Crystal, Space group, System, Method, Diffusion energy barrier [eV]
Na2Pd(SeO4)2, P-1, "Se migration by the vacancy mechanism, charge: 2, path: the easiest", ML-HSE06 on a learned potential's paths, 1.51
CuNi6AgPd4, #3, "Pd_i migration, path: the easiest", ML-r2SCAN on a learned potential's paths, 0.34
Ga2Zr2N3, #12, "N_i migration, path: the easiest", ML-r2SCAN on a learned potential's paths, 1.34
CoAl3O6, #8, "oxygen vacancy migration, ion charge: 1, path: the easiest", ML-HSE06 on a learned potential's paths, 1.31
DyV2Ga4, I4/mmm, "Ga migration by the vacancy mechanism, path: the easiest", ML-r2SCAN on a learned potential's paths, 0.75
Ta5N6, #193, "nitrogen vacancy migration, path: the easiest", ML-r2SCAN on a learned potential's paths, 3.94
MgAs2, #96, "magnesium vacancy migration, ion charge: 2, path: the easiest", ML-HSE06 on a learned potential's paths, 0.70
infinite-layer BaCuO2, -, "O_i migration, path: the easiest", ML-r2SCAN on a learned potential's paths, 1.29